Machine-learning estimates, not calculations

aluminium nitride (AlN), P–Zn defect pair (P_{Al}–Zn_{Al}) / surrogate HSE06 (remark: shallow levels aren't counted) / transition level above valence band (-1/-3) 5.41 eV
cubic calcium difluoride, B–C defect pair (B_{Ca}–C_{i}) / ML-HSE06 (remark: shallow levels aren't counted) / transition level above valence band (+5/+3) 2.09 eV
4H-SiC (P63mc), Be on C's site next to Pt on C's site / estimated HSE06 (remark: shallow levels aren't counted) / transition level above valence band (-1/-2) 2.41 eV
ordered Hf0.5Zr0.5O2 (Pc), Be–Ti defect pair (Be_{Hf}–Ti_{Hf}), chemically ordered alloy / ML-predicted HSE06 (remark: shallow levels aren't counted) / transition level above valence band (0/-1) 1.34 eV